Estimates, from a fitted model

For each compound: ML-estimated formation enthalpy [eV/atom]; ML-estimated Hill shear modulus [GPa]; ML-estimated characteristic Debye temperature [kelvin]; ML-estimated highest optical mode frequency [cm-1]; ML-estimated total thermal conductivity [W/(m K)]
Cs2NaScBr6, -2.08 9.9 160 236 0.62
Mn0.91Zn0.09O, -1.97 57 500 439 4.5
SnI3, -0.42 5.4 99 183 0.58
Si4Ni17, -0.36 80 420 361 27
VI3O, -0.93 8.3 130 695 0.73
K2SrAs4O12, -1.91 25.2 340 958 1.8
SnZr2F12, -3.51 35.8 380 690 2.3
Cu0.92Co1.9458As0.1242S4, -0.49 42.5 370 404 4.7